Approximate values: calculated results with some random noise added.

Using approximate r2SCAN, we find that the diffusion activation energy Q for the vanadium–vacancy pair moving on the Rh sublattice in Rh (Fm-3m, fcc) is about 3.2 eV.
Question: For Be on Ga's site next to Ti on Ga's site in β-Ga2O3 (C2/m), what is the binding energy of the complex (positive = bound) for (Be_Ga-Ti_Ga)^{0} from Be_Ga^{-} + Ti_Ga^{+} in approximate PBE0? Answer: about 0.6 eV.
In this work, the highest transition-state energy among solute hops for the N–vacancy pair moving on the O sublattice in TiO2 (P4_2/mnm, rutile, +1 charge state) (remark: The test that the top is a first-order saddle didn't settle) at the approximate HSE06 level is about 1.39 eV.
For the segregation energy per defect for the Ru (20-21) GB with S_i (site 1) + O_Ru (loose site), the approximate r2SCAN value is about -1.7 eV.
For H in Ni at 550 K, the Gibbs free energy of grain boundary segregation expected from approximate r2SCAN is about -0.4 eV.
For In0.8125Ga0.1875P/In0.625Ga0.375As, coherently strained to (001)-oriented InP, the conduction band offset of In0.625Ga0.375As with respect to In0.8125Ga0.1875P expected from approximate HSE06 + spin-orbit coupling is -0.4 eV.
The short answer is that the approximate HSE06 binding energy of the complex (positive = bound) for neutral defects for the complex formed by substitutional Te on the As site and substitutional O on the As site in zinc-blende AlAs (remark: the host may rearrange around O_As–Te_As(0)) is about 1.39 eV.
The table lists the approximate r2SCAN metastable trap level E_t − E_v (2+/+) for the complex formed by substitutional Cl on the O site and substitutional Al on the Zr site in monoclinic ZrO2 as -0.23 eV.
Approximate r2SCAN+rVV10 with HSE06 band edges puts the conduction band offset of MoSi2N4 with respect to Mo0.5W0.5Se2 for a MoSi2N4/Mo0.5W0.5Se2 van der Waals heterostructure at about 0.14 eV.
Question: For the complex formed by substitutional Y on the Zr site and substitutional Nb on the Zr site in monoclinic ZrO2 (P2_1/c), what is the binding energy of the complex (positive = bound) for neutral defects in approximate HSE06? Answer: 4.26 eV.
The valence band offset of KNb0.25Sb0.75O3 with respect to Y0.5Bi0.5ScO3 for KNb0.25Sb0.75O3/Y0.5Bi0.5ScO3, coherently strained to (001)-oriented KNb0.25Sb0.75O3, according to approximate dielectric-dependent hybrid + spin-orbit coupling, is about -1.69 eV.
